Estimates, from a fitted model

For each compound: ML-estimated band gap [eV]; ML-estimated bulk modulus K [GPa]; ML-estimated formation enthalpy [eV/atom]; ML-estimated room-temperature thermal conductivity [W m⁻¹ K⁻¹]
GdNb₀.₉₂Ta₀.₀₈O₄: 4.91 160 -3.44 3.15
PdRu₂O₉: 1.20 17 -0.66 4.37
NaB₀.₀₅Sc₀.₉₅Se₂O₆: 5.44 39 -1.92 1.94
Ge0.8TePb0.2: 0.52 34 -0.25 0.97
Ag₃SI₀.₇₁Br₀.₂₉ (Pm-3m, no. 221): 1.00 44 -0.20 0.245
Sc₂Bi₃Se₇I: 0.85 39 -0.91 0.73
Ca2SbO2: 1.49 53 -2.47 8.4
Cs₀.₄K₀.₆LaCdTe₃: 1.99 18 -1.26 0.64
SnC₄S₂I₂: 2.22 11 0.21 1.62
Cs₂NaBi₀.₉Sb₀.₁Br₆ (Fm-3m, no. 225): 2.51 17 -1.50 0.301
CsZnBO₃: 4.65 47 -2.29 1.76
Pt₀.₉₇S₁.₉₅O₀.₀₅: 0.93 49 -0.36 52
EuNaPS₄: 2.36 29 -1.31 1.33
Rb₇Cr₂Ag₂Bi₂Br₂₁: 1.81 20 -1.31 0.278
Cu1.5Co0.5SiO4: 2.59 100 -1.89 3.41
K₁.₇Na₀.₃TiF₆: 5.68 28 -3.45 1.79
K6InCo3Cl15: 3.30 20 -1.70 0.97
Cs₂RbInF₆: 7.63 31 -2.99 1.04
Ca₃Si₁.₈₅Ge₀.₁₅O₇: 6.52 100 -3.37 2.81
Rb₄Cu₉(SbTe₃)₄: 0.92 23 -0.38 0.57
Zn₀.₀₅Ba₀.₉₅Sm₂Te₄ (Pnma, no. 62): 1.29 39 -1.75 0.86
As₁.₇Fe₀.₃Se₃: 1.14 29 -0.17 1.38
Ge₂HN₃: 3.90 100 -0.28 21.8
CsHgSbSe2.96Te0.04: 1.67 18 -0.59 0.310
Rb3BaGa2AsO8: 4.46 49 -2.21 1.22
InTe₀.₉Se₀.₁: 0.55 33 -0.41 0.71
Li₃Ag₅S₄: 1.55 55 -0.64 0.66
BaW2P2O12: 3.71 63 -2.54 2.44
Cu(ClO₃)₂: 3.32 19 -0.22 1.92
Rb₂BePbO₄: 2.42 66 -1.80 2.21
Mg₄As₃: 1.74 51 -0.72 2.81
Sr₀.₂₅Ba₀.₇₅P₂H₁₂CCl₂O₁₁: 6.70 25 -1.53 1.07